Estimated by a model fitted to DFT

P6$_3$/mmc titanium (10-10)/I4/mmm lanthanum oxytelluride (101) interface by estimated r2SCAN+rVV10 (remark: this method failed a lab check: work of separation) -> work of separation 1.42 J/m²
P4$_1$32 Ta$_3$Al$_2$C (110)/Im-3m lithium (110) interface by estimated r2SCAN+rVV10 -> work of separation 2.41 J/m²